Learned estimates of DFT results

## CeAsS [Pnma, orthorhombic]
ML-DFT-r2SCAN results
plasma frequency: 0.98 eV

## Au4Co [Cmmm]
ML-DFT-r2SCAN results
plasma frequency: 5.49 eV